Rough figures, taken from calculations and perturbed at random

Formula	Case	Method	Reaction energy gain for Nb_Hf(-1) + Sn_Hf(-2) → Nb_Hf–Sn_Hf(-3) [eV]
monoclinic HfO2	complex of Sn on the Hf sublattice and the Nb-on-Hf substitution at nearest-neighbour separation	approximate HSE06	-0.5